# Properties predicted by machine learning for possibly hypothetical materials

Within ML-r2SCAN, LaSnIn2 (Cmcm) is found to have a formation energy per atom of -0.6 eV/atom.
Within ML-HSEsol, Cd2ZnAlSi2As5S (P1) is found to have a formation energy per atom of -0.4 eV/atom.
Within ML-r2SCAN, Sc4Ga3 (P-1) is found to have a formation energy per atom of -0.6 eV/atom.
Within ML-r²SCANh, Zr8Ge4SeS3O20 (P21) is found to have a formation energy per atom of -2.8 eV/atom.
Within ML-r²SCANh, CaBi2O(PO4)2 (Pnma) is found to have a formation energy per atom of -2.3 eV/atom.
Within ML-r²SCAN+rVV10, Mg5CdO6 (C2/m) is found to have a formation energy per atom of -2.7 eV/atom.
Within ML-r²SCAN+rVV10, VCrB8 (P2/m) is found to have a formation energy per atom of -0.3 eV/atom.
Within ML-r2SCAN, Cs4Cd3HgB4Te12 (Cm) is found to have a formation energy per atom of -0.5 eV/atom.